Wherever a method is named below, the value is a machine-learned estimate of what it would give, not a calculation or measurement. Some random noise has been added.

Going by ML-DFT-HSE06, the binding energy E$_{b}$ (neutral pair from neutral constituents, isolated defects minus complex) for interstitial Cu next to interstitial Cu in diamond-cubic Ge (Fd-3m) should be about 0.3 eV.
For a single Zn atom replacing Si at an interface site in the VIr/Si(001) stack (remark: an idealized interface), the ML-DFT-r2SCAN interfacial dopant segregation energy is -1.9 eV.
With ML-DFT-HSE06, the incremental interstitial binding energy for interstitial Ni trapped by a vacancy whose nearest neighbours include one P in elemental silicon (Si) (remark: all defects neutral) is 3.9 eV.
The ML-DFT-HSE06 functional places the E_bind for neutral pair from neutral constituents (> 0 is attractive) for a defect pair of an arsenic dopant on a silicon site and an interstitial niobium atom in zinc-blende Si0.5Ge0.5 (atomically ordered alloy) at about 0.4 eV.
